Q: What does an ML model of a learned potential give for amorphous 72.6SiO₂–27.4Y₂O₃ (mol%)?
A: The density is 3.59 g/cm³.

Q: What does an ML model of a learned potential give for amorphous As42Ge14Si9S30Se5?
A: The density is 3.49 g/cm³.

Task: estimate the ML model of a learned potential result for a-Si₀.₆₉Ga₀.₃₁O₁.₀₂₁N₀.₅₅.
Answer: density 3.07 g/cm³

Q: What does an ML model of a learned potential give for a-As₁₅Sb₁₇S₆₈?
A: The density is 3.31 g/cm³.

Task: estimate the ML model of a learned potential result for amorphous Se47Ta27Al26 oxide.
Answer: density 4.38 g/cm³

Task: estimate the ML model of a learned potential result for amorphous Al82As10Mg8 oxide.
Answer: density 3.07 g/cm³

Q: What does an ML model of a learned potential give for amorphous Si47Y32Al21 oxide?
A: The density is 3.37 g/cm³.

Task: estimate the ML model of a learned potential result for a-Si₀.₆₁Ta₀.₃₉O₁.₅₉₆N₀.₃₉₉.
Answer: density 4.41 g/cm³

Task: estimate the ML model of a learned potential result for amorphous Al42Si40Ta18 oxynitride with 34% N.
Answer: density 4.01 g/cm³

Task: estimate the ML model of a learned potential result for amorphous Sb55Ge45 oxynitride with 22% N.
Answer: density 4.59 g/cm³

Task: estimate the ML model of a learned potential result for amorphous 75.8SiO₂–18La₂O₃–6.2Y₂O₃ (mol%).
Answer: density 3.85 g/cm³

Task: estimate the ML model of a learned potential result for a-Ge₂₉Te₂₄Ga₄₇.
Answer: density 5.03 g/cm³

Task: estimate the ML model of a learned potential result for a-Sb₁₁Ga₈Ge₁₃Se₆₈.
Answer: density 4.50 g/cm³

Q: What does an ML model of a learned potential give for a-Sb₁₆Ge₁₁S₆Se₆₇?
A: The density is 4.45 g/cm³.

Q: What does an ML model of a learned potential give for a-Ge₄₆Sb₁₈S₂₀Se₁₆?
A: The density is 4.59 g/cm³.

Q: What does an ML model of a learned potential give for a-Si₀.₈₃Ti₀.₁Mg₀.₀₇O₀.₉₆₅N₀.₆₄₃?
A: The density is 2.73 g/cm³.

Q: What does an ML model of a learned potential give for amorphous Sr64Se18Al18 oxynitride with 37% N?
A: The density is 4.19 g/cm³.

Q: What does an ML model of a learned potential give for a-Ge₃₅Ga₁₄S₅₁?
A: The density is 3.57 g/cm³.

Q: What does an ML model of a learned potential give for a-Ge₅₄Se₄₆?
A: The density is 4.67 g/cm³.

Q: What does an ML model of a learned potential give for amorphous As15Sb18S67?
A: The density is 3.35 g/cm³.

Task: estimate the ML model of a learned potential result for a-Sb₂₂Si₇Se₇₁.
Answer: density 4.63 g/cm³

Task: estimate the ML model of a learned potential result for a-Mg₀.₅₃Si₀.₄₇O₁.₂₆N₀.₁₄.
Answer: density 2.72 g/cm³

Q: What does an ML model of a learned potential give for amorphous Ge35Sb9Te42Se14?
A: The density is 5.34 g/cm³.

Task: estimate the ML model of a learned potential result for a-Si₂₁Ga₆Ge₅₈S₁₅.
Answer: density 4.21 g/cm³

Q: What does an ML model of a learned potential give for amorphous 58.5SiO₂–17La₂O₃–24.6MgO (mol%)?
A: The density is 3.85 g/cm³.

Task: estimate the ML model of a learned potential result for a-Si₀.₆₈Ta₀.₃₂O₁.₁₄₈N₀.₆₇₄.
Answer: density 4.43 g/cm³

Task: estimate the ML model of a learned potential result for amorphous 79.5SiO₂–15.7Y₂O₃–4.8La₂O₃ (mol%).
Answer: density 3.36 g/cm³

Task: estimate the ML model of a learned potential result for a-Si₁₃Ge₂₀Te₆₇.
Answer: density 4.89 g/cm³

Q: What does an ML model of a learned potential give for a-Ta₀.₃₆Mg₀.₃₂Ge₀.₃₂O₀.₉₈₉N₀.₅₈₁?
A: The density is 5.66 g/cm³.

Task: estimate the ML model of a learned potential result for amorphous Si41Al38Sc21 oxide.
Answer: density 2.74 g/cm³

Q: What does an ML model of a learned potential give for amorphous Sr48Si41Ir11 oxide?
A: The density is 3.97 g/cm³.

Task: estimate the ML model of a learned potential result for amorphous Si87La13 oxynitride with 37% N.
Answer: density 3.21 g/cm³